Surrogate-model predictions

* alpha-quartz silicon dioxide, Cuᵢ–K_Si pair: estimated hybrid DFT (HSE06) (remark: shallow levels aren't counted) transition level above valence band (0/-1) 2.64 eV
* fcc metallic rhodium, F–vacancy pair moving on the Rh sublattice: surrogate DFT (r2SCAN) migration barrier 1.06 eV
* anatase titania, V_Ti–Ti_O pair: surrogate hybrid DFT (HSE06) (remark: shallow levels aren't counted) transition level above valence band (+2/0) 2.78 eV
* tetragonal strontium titanium oxide, Nᵢ diffusion, q = +5: estimated hybrid DFT (HSE06) migration barrier 1.53 eV
* cubic indium(III) phosphide in F4̄3m, W_In–Ga_P pair: ML-estimated hybrid DFT (HSE06) binding energy (positive if they attract) (Fermi level at the conduction band's bottom) 1.44 eV
* rutile SnO2 in P42/mnm, Ag on Sn's site next to Se on O's site: ML-estimated hybrid DFT (HSE06) binding energy (positive if they attract) (Ag_Sn(-3) + Se_O(0) → Ag_Sn–Se_O(-3)) 0.66 eV
* MgO (magnesia) in Fm3̄m, Hᵢ–Coᵢ pair: ML-hybrid DFT (HSE06) binding energy (positive if they attract) (Co_i(+1) + H_i(+1) → Co_i–H_i(+2)) 0.01 eV
* 2H-aluminium nitride, Cl_N–Ba_Al pair: ML-estimated hybrid DFT (HSE06) binding energy (positive if they attract) (between neutral defects) 4.49 eV
* 2H-molybdenum(IV) sulfide in P6₃/mmc, Hᵢ–Cuᵢ pair: estimated hybrid DFT (HSE06) (remark: shallow levels aren't counted) transition level above valence band (+2/0) 0.32 eV
* AlAs in F-43m, O migration by the interstitial mechanism, zinc-blende, charge -2: ML-estimated hybrid DFT (HSE06) migration barrier 1.95 eV
* wurtzite ZnO in P63mc, Sn on Zn's site next to interstitial Li: ML-hybrid DFT (HSE06) binding energy (positive if they attract) (Sn_Zn(+1) + Li_i(+1) + e⁻ → Sn_Zn–Li_i(+1)) 0.06 eV
* monoclinic HfO2 in P21/c, vacancy of O next to interstitial Li: ML-predicted hybrid DFT (HSE06) binding energy (positive if they attract) (Fermi level at the conduction band's bottom) 1.19 eV